Estimates for ideal, clean interfaces

ML-r2SCAN+rVV10 gives face-centered cubic Au(111) on top of rhombohedral Ti₂O₃(0001) a work of separation W_sep of 2.26 J/m².

ML-r2SCAN+rVV10 gives I-42d CuInS2(101) on P21/m Zn3Mo2O9(001) a work of separation W_sep of 0.75 J/m².

ML-r2SCAN+rVV10 gives cubic TbHg(110) on top of ζ-Fe2N-type W₂C(010) a work of separation W_sep of 3.59 J/m².

ML-r2SCAN+rVV10 predicts that P-3m1 SnS2(0001) on F-43m GaP(110) has a work of separation W_sep of 0.21 J/m².

ML-r2SCAN+rVV10 predicts that hexagonal YCu₅(10-10) on top of monoclinic As₂Te₃(001) (remark: this method failed a lab check: work of separation) has a work of separation W_sep of 2.2 J/m².

ML-r2SCAN+rVV10 predicts that cubic TiC(100) on top of rhombohedral AlF₃(01-12) (remark: this method failed a lab check: work of separation) has a work of separation W_sep of 0.4 J/m².

ML-r2SCAN+rVV10 gives hexagonal TaSi₂(0001) on top of orthorhombic Sr₃Sn₂O₇(100) (remark: this method failed a lab check: work of separation) a work of separation W_sep of 1.62 J/m².

ML-r2SCAN+rVV10 gives Pnma FeB(210) on Im-3m W(110) a work of separation W_sep of 4.68 J/m².

ML-r2SCAN+rVV10 predicts that tetragonal KAlF₄(001) on top of trigonal CdAs₂O₆(10-12) has a work of separation W_sep of 0.36 J/m².

ML-r2SCAN+rVV10 gives P6/mmm YGa2(0001) on I4/mcm Ta2Ni(110) a work of separation W_sep of 3.61 J/m².

ML-r2SCAN+rVV10 gives cubic ScS(100) on top of rhombohedral Ti₂O₃(01-12) a work of separation W_sep of 1.8 J/m².

ML-r2SCAN+rVV10 gives an Ir(111) coating on Ta₂C(01−11) (anti-CdI2 structure) (remark: this method has passed no lab check, and failed one on pairs that react) a work of separation W_sep of 5.01 J/m².